Estimated by a model fitted to DFT

{"formula": "HfZrO4", "sg": "Pc", "case": "nearest-neighbour configuration of a single Ag atom replacing Zr and the Ca_Zr substitutional defect, an ordered alloy", "xc": "ML-predicted HSE06", "stabilization energy of the pair in Ag_Zr(-3) + Ca_Zr(-2) → Ag_Zr–Ca_Zr(-5) [eV]": -0.71}
{"formula": "alpha-Al2O3", "sg": "R-3c", "case": "nickel substituting for aluminum paired with a copper atom at an interstitial site", "xc": "ML-HSE06", "fixed-charge binding energy (q = -1) [eV]": 1.92}
{"formula": "h-BN", "case": "one F atom in an interstitial position with Zn occupying one B site as its nearest neighbour", "xc": "ML-estimated HSE06", "binding energy with pair and constituents neutral [eV]": 2.28}
{"formula": "alpha-quartz GeO2", "case": "Hf_Ge-In_Ge complex", "xc": "estimated HSE06", "binding energy of the pair in charge state 0 [eV]": 0.3}
{"formula": "zinc-blende GaP", "case": "complex of barium replacing a gallium atom and tin at a gallium site", "xc": "ML-HSE06", "binding energy of the complex formed via Ba_Ga(+1) + Sn_Ga(+1) → Ba_Ga–Sn_Ga(+2) [eV]": -0.11}
{"formula": "Cu2O", "sg": "Pn-3m", "case": "Y at a Cu site beside In in place of one Cu atom", "xc": "ML-predicted HSE06", "binding energy (positive if they attract) (between neutral defects) [eV]": 0.24}
{"formula": "bixbyite In2O3", "case": "Ti-on-In substitution paired with As substituting for O at nearest-neighbour distance", "xc": "ML-HSE06", "binding energy (positive if they attract) (Fermi level at mid-gap) [eV]": -0.3}
{"formula": "4H-SiC", "sg": "P63mc", "case": "O at a site normally held by C immediately neighbouring Pt substituting for Si", "xc": "ML-HSE06", "complex binding energy with E_F at the valence band's top [eV]": 0.64}
{"formula": "monoclinic ZrO2", "case": "extra, interstitial Na atom beside interstitial Cl", "xc": "surrogate HSE06", "binding energy (positive if they attract) (between neutral defects) [eV]": 2.04}
{"formula": "2H-MoS2", "case": "Si_S-H_i pair", "xc": "ML-estimated HSE06", "reaction energy gain for Si_S(0) + H_i(+1) → Si_S–H_i(+1) [eV]": 0.8}
{"formula": "wurtzite GaN", "sg": "P63mc", "case": "Sn in place of one Ga atom beside Hf in place of one Ga atom", "xc": "ML-estimated HSE06", "neutral-state association energy [eV]": -0.31}
{"formula": "zinc-blende GaAs", "case": "Cu atom at an interstitial site paired with an extra, interstitial Ni atom", "xc": "ML-estimated HSE06", "pair binding energy at total charge -1 [eV]": 0.36}
{"formula": "hexagonal La2O3", "case": "C on La's site next to interstitial Li", "xc": "ML-estimated HSE06", "binding energy (positive if they attract) (between neutral defects) [eV]": 2.66}
{"formula": "quartz (SiO2)", "sg": "P3221", "case": "Cu interstitial immediately neighbouring an extra F atom between lattice sites", "xc": "ML-HSE06", "binding energy (positive if they attract) (Fermi level at mid-gap) [eV]": 1.45}
{"formula": "orthorhombic Si2N2O", "case": "V_O-Fe_i pair", "xc": "ML-predicted HSE06", "complex binding energy with E_F at mid-gap [eV]": 1.22}
{"formula": "anatase (TiO2)", "case": "nearest-neighbor pair of I at an O site and Be at a Ti site", "xc": "ML-predicted HSE06", "binding energy (Fermi level at mid-gap) [eV]": 1.48}
{"formula": "ZB InP", "case": "Zn on In's site next to interstitial Na", "xc": "ML-estimated HSE06", "complex binding energy with E_F at mid-gap [eV]": 0.44}
{"formula": "wurtzite ZnO", "sg": "P63mc", "case": "Be substituting for Zn paired with an Y_Zn substitution", "xc": "ML-HSE06", "binding energy at E_F = mid-gap [eV]": 0.2}
{"formula": "wurtzite AlN", "sg": "P63mc", "case": "Fe_i defect paired with Ge at a site normally held by Al at nearest-neighbour distance", "xc": "ML-HSE06", "energy gain upon Ge_Al(+1) + Fe_i(0) → Ge_Al–Fe_i(+1) [eV]": 0.16}
{"formula": "2H-WSe2", "sg": "P63/mmc", "case": "C-on-Se substitution next to the N_Se substitutional defect", "xc": "ML-HSE06", "energy gain upon C_Se(0) + N_Se(-1) → C_Se–N_Se(-1) [eV]": 0.23}
{"formula": "zinc-blende ZnS", "sg": "F-43m", "case": "I on S's site next to Sb on Zn's site", "xc": "estimated HSE06", "energy gain upon I_S(+1) + Sb_Zn(0) → I_S–Sb_Zn(+1) [eV]": 0.23}
{"formula": "bulk 2H-WS2", "case": "nearest-neighbor pair of a S vacancy and Ag replacing a W atom", "xc": "ML-estimated HSE06", "pair binding energy for a Fermi level at the valence band's top [eV]": 1.51}
{"formula": "HfO2", "sg": "Pca21", "case": "Te replacing an O atom next to Ti on the Hf site", "xc": "ML-HSE06", "fixed-charge binding energy (q = 0) [eV]": 1.06}
{"formula": "diamond cubic Si", "sg": "Fd-3m", "case": "Fe at an interstitial site directly beside substitutional S on the Si site", "xc": "estimated HSE06", "binding energy for S_Si(0) + Fe_i(0) → S_Si–Fe_i(0) [eV]": 0.96}
{"formula": "β-Si3N4", "case": "complex of Li in place of one Si atom and a vacancy on the N site", "xc": "surrogate HSE06", "pair binding energy for a Fermi level at the conduction band's bottom [eV]": -1.59}
{"formula": "zinc-blende ZnSe", "case": "beryllium atom occupying a zinc site next to yttrium substituting for zinc", "xc": "ML-estimated HSE06", "equilibrium binding energy at mid-gap [eV]": 0.16}
{"formula": "In0.5Ga0.5As, with In and Ga in alternate (001) planes (the real alloy is mostly random)", "case": "beryllium on the gallium site paired with molybdenum at an indium site", "xc": "surrogate HSE06", "binding energy with pair and constituents neutral [eV]": 0.79}
{"formula": "zinc-blende SiGe", "case": "C-on-Si substitution and a single Li atom replacing Ge side by side, an ordered alloy", "xc": "ML-estimated HSE06", "binding energy of the neutral pair [eV]": 0.73}
{"formula": "wurtzite BeO", "case": "Y_Be-V_Be pair", "xc": "ML-HSE06", "neutral complex dissociation energy [eV]": 8.53}
{"formula": "crystalline InGaZnO4, with Ga and Zn ordered in rows", "case": "1NN complex of Hf substituting for Ga with Ga substituting for Zn", "xc": "surrogate HSE06", "reaction energy gain for Ga_Zn(+1) + Hf_Ga(+1) → Ga_Zn–Hf_Ga(+2) [eV]": -0.28}
{"formula": "diamond", "case": "interstitial nickel beside chlorine substituting for carbon", "xc": "estimated HSE06", "binding energy with the Fermi level at the valence band's top [eV]": -1.72}
{"formula": "zinc-blende GaSb", "case": "nearest-neighbor pair of In at a Ga site and a Cd atom occupying a Ga site", "xc": "ML-HSE06", "binding energy for E_F pinned at the conduction band's bottom [eV]": -0.04}